According to ML-r²SCAN, Ga2CaSe2S2 (P1) has an electron polaron effective mass of 0.59 m0.

According to ML-r²SCAN+rVV10, TiNiSb4 (P2/m) has an atomization energy per atom of 3.74 eV atom⁻¹.

According to ML-r²SCAN+rVV10 with HSE06 band edges, N on S's site in HfS3 (P21/m) (in the growth that favours it most) (remark: further charges may be stable) has a charge-state +1 formation energy (E_F at the VB maximum) of 2.27 eV.

At the ML-r²SCAN+rVV10 level, F-43m InP(100) with a Fm-3m Cu(111) overlayer shows an interface dipole potential of -0.45 eV.

At the ML-r²SCAN and r²SCAN+rVV10 level, SrAgInO3 (P21/m) shows an electronic polarizability volume of 12.1 Å³ per formula unit.

According to ML-r²SCAN+rVV10, InRbSe3 (P-1) (absolute temperature 300 K) has a specific-heat-weighted anharmonic phonon linewidth in percent of frequency of 5.06.

At the ML-HSE06 with spin–orbit coupling level, the In0.375Ga0.625As0.8125Sb0.1875–InAs heterointerface, strained to GaSb (001) shows a predicted energy gap of InAs of 0.258 eV.

According to ML-r²SCAN, MgCs2Te (Fm-3m) has a r2SCAN E_g w/o SOC of 1.01 eV.

According to ML-r²SCAN, Ga4Cu3Ca2Ge (P-4m2) has a cell volume per atom of 17.7 Å3/atom.

According to ML-r²SCAN, W2AgRb3O8 (P-3m1) has a cell volume per atom of 18.7 Å3/atom.

According to ML-r²SCAN+rVV10, the HfPdSe3(20-1) surface (C2/m) has a predicted band gap at the surface of 0.43 eV.

At the ML-r²SCAN+rVV10 level, In7As5Te3 (Cc) shows a D_calc of 5.60 g/cm^3.